Learned estimates of DFT results for materials that may not exist (not first-principles results)

Ba4SbPO (space group P-1) was studied in ML-DFT-r2SCAN, where its electron Frohlich coupling equals 1.4.